Estimated by a model fitted to DFT

compound  method  remark  interface separation energy [J m-2]
NaNO3(0001) on B(10-11)  ML-r2SCAN+rVV10  -  1.9
AuSn(10-11) on LaOF(100)  ML-r2SCAN+rVV10  this method failed a lab check: work of separation  0.81
CaSe(100) on CuAlTe2(110)  ML-r2SCAN+rVV10  -  0.46
YNiBi(100) on Ge(100)  ML-r2SCAN+rVV10  -  1.83
As(0001) on RhSi(110)  ML-r2SCAN+rVV10  -  0.91
TaSi2(0001) on Pt3Si(110)  ML-r2SCAN+rVV10  -  3.97
Fd-3m LaRh2(100) on Pnma NaMgF3(010)  ML-r2SCAN+rVV10  this method failed a lab check: work of separation  0.92
W2C(010) on HfB12(111)  ML-r2SCAN+rVV10  -  5.48
LaZn5(10-10) on LaGa2(0001)  ML-r2SCAN+rVV10  -  2.35
YB6(110) on Zr5Si3(10-10)  ML-r2SCAN+rVV10  -  4.47
fcc Co(110) on Ti5Te4(100)  ML-r2SCAN+rVV10  -  2.27
Pt2Te3(0001) on LaPb3(100)  ML-r2SCAN+rVV10  -  1.12